Estimated by a model fitted to DFT

Crystal  Symmetry  System  Theory  Binding energy of the complex formed via Ni_i(+3) + O_i(0) → Ni_i–O_i(+3) [eV]
monoclinic HfO2  P21/c  Ni_i-O_i pair  ML-predicted HSE06  0.29